Values estimated by a neural network for possibly hypothetical materials (not simulated directly):

[ML-r²SCAN] C8H20Br2N2 (P2_1/c, no. 14): averaged LO-phonon energy E_LO = 26 meV
[ML-r²SCAN] Na2CuSb (F-43m): averaged LO-phonon energy E_LO = 18 meV